crystal & symmetry & method & conduction-band spin-splitting constant α [eV Å] \\
\hline
tetragonal lead fluoroiodide (PbIF) & P4/nmm & ML-r2SCAN + spin-orbit coupling & 0.0000 \\
orthorhombic Hg5Au2O8 & Pbcn & ML-r2SCAN + spin-orbit coupling & 0.0000 \\
orthorhombic Sr2LaYAg2Te2O4 & Cmcm & ML-r2SCAN + spin-orbit coupling & 0.0000 \\
PaAsO5 & C2/c & ML-r2SCAN + spin-orbit coupling & 0.0000 \\
monoclinic Co2TeAsO5 & Cm & ML-r2SCAN + spin-orbit coupling & 0.1537 \\
Cu2InAlTe4 & I-4 & ML-r2SCAN + spin-orbit coupling & 0.1603 \\
triclinic C6H28As4Si2O20Zn4 & P-1 & ML-r2SCAN + spin-orbit coupling & 0.0000 \\
orthorhombic Gd4ZrSn3O14 & Ama2 & ML-r2SCAN + spin-orbit coupling & 0.0599 \\